Surrogate-model predictions for materials that may not exist (not calculations):

[ML-r2SCAN meta-GGA] Mn4ZnS5 (P31m): high-frequency dielectric constant ε∞ (r2SCAN) = 5.46